Estimates, from a fitted model

ML-estimated total thermal conductivity [W m⁻¹ K⁻¹]:
CuTe2Tl: 1.43
Te0.95Cd0.05O2: 1.70
Y0.63Al0.37N: 4.14
Al15La3O37Zr5: 3.23
Y6Cr4Ni2Se17: 0.93
S2SnSr: 1.36
Ga20Mo4Se0.96S0.04: 2.66
BaNa4P2: 1.49
tetragonal SiW (space group I4_1/amd, no. 141): 25.8
As4K8Zr: 0.85
SiSnTe3: 1.27
CdGeTe2: 0.94
NiInBa2: 3.11
CF3FeO3Se: 1.68
Sc2Si2Te7: 1.31
OSeSr2: 4.14